Values estimated by a neural network for known or invented materials (not simulated directly)

Calculations on Al0.62Y0.29Zr0.09O1.545 glass with ML-r²SCAN+rVV10 (remark: a learned potential made the glass) yield a formation energy per atom of -3.46 eV/atom.
Calculations on Ge5Sb9Se86 glass with ML-r²SCAN+rVV10 (remark: a learned potential made the glass) yield a formation energy per atom of 0.00 eV/atom.
With ML-r²SCAN+rVV10, we obtain for Y0.65Si0.23Zn0.12O1.555 glass (remark: a learned potential made the glass) a formation energy per atom of -3.46 eV/atom.
With ML-r²SCAN, we obtain for amorphous W63Ir24Pt13 (remark: a learned potential made the glass) a formation energy per atom of 0.13 eV/atom.
With ML-r²SCAN+rVV10, we obtain for Sn0.45In0.44Ga0.11O1.725 glass (remark: a learned potential made the glass) a formation energy per atom of -1.79 eV/atom.
With ML-r²SCAN+rVV10, we obtain for Zn0.61P0.28Zr0.11O1.53 glass (remark: a learned potential made the glass) a formation energy per atom of -2.26 eV/atom.
With ML-r²SCAN+rVV10, we obtain for glassy As29Sn71 (remark: a learned potential made the glass) a formation energy per atom of 0.08 eV/atom.
Calculations on amorphous Te43Ni57 with ML-r²SCAN (remark: a learned potential made the glass) yield a formation energy per atom of -0.03 eV/atom.